Surrogate-model predictions

Within ML-estimated HSE, the Ti-Se pair (Ti_Hf–Se_O) in baddeleyite-type HfO2 is found to have a binding energy (positive if they attract) (Se_O(0) + Ti_Hf(0) → Se_O–Ti_Hf(0)) of 0.75 eV.
Nb on C's site next to a vacancy of C in 4H-SiC (P63mc) was studied in ML-estimated HSE, where its binding energy (positive if they attract) (Fermi level at the conduction band's bottom) equals 2.76 eV.
Within estimated HSE, the Si-Al pair (Si_O–Al_Ga) in beta-Ga2O3 (C2/m, monoclinic) is found to have a binding energy (positive if they attract) (Al_Ga(0) + Si_O(+5) → Al_Ga–Si_O(+5)) of 0.22 eV.
The Sn-Nb pair (Sn_Zr–Nb_Zr) in baddeleyite (ZrO2) was studied in estimated HSE, where its binding energy (positive if they attract) (Fermi level at the conduction band's bottom) equals -0.23 eV.